Crystal	Space group	Case	Method	Remark	Result
AlAsP (P content 43.75%)/SiGe (Ge content 84.375%) heterojunction, strained to GaAs (001)	-	-	ML-HSE06 + spin-orbit coupling	this method failed a lab check	conduction band offset (Si0.15625Ge0.84375 relative to AlAs0.5625P0.4375) 0.24 eV
orthorhombic yttrium monosilicide (010)/cubic barium zirconate (110)	-	-	ML-r²SCAN+rVV10	this method failed a lab check	ideal work of separation 1.35 J/m²
V4Li3B10F2	R-3m	-	ML-r²SCAN	-	predicted energy gap 0.00 eV
Mo3Mg deposited on hafnium silicate	-	-	ML-r²SCAN	a learned potential made the glass	unrelaxed interfacial separation energy per unit area 1.55 J/m²
CSb3	Pmma	C vacancy migration, path: the easiest	ML-r²SCAN on a learned potential's paths	-	diffusion energy barrier 1.78 eV
ScLa3O6	Ia-3	-	ML-r²SCAN0	-	εs 17.8
(230) TaCu3Se2S2 surface	Pmn21	from the bulk band edges	ML-HSE	-	VBM depth below vacuum 5.68 eV
calcium oxide (001) with a tin(100) overlayer	-	-	ML-r²SCAN+rVV10	this method failed a lab check	ideal work of separation 0.59 J/m²
Si0.84Ba0.06Al0.05B0.05O0.48N0.94 glass	-	-	ML-r²SCAN with HSE06's shift	a learned potential made the glass; this method failed a lab check	predicted Eg (Tauc) 4.74 eV
(110) W3Ir3Mn6TaSc2 surface	P4/mmm	-	ML-r²SCAN	-	work function 4.33 eV
Hg2AgIn3I9Br3	I-4m2	-	ML-HSE	-	predicted energy gap 2.18 eV
GaZr3O	Cmcm	neutral Zr monovacancy, Zr-rich	ML-r²SCAN+U	-	E_f 2.83 eV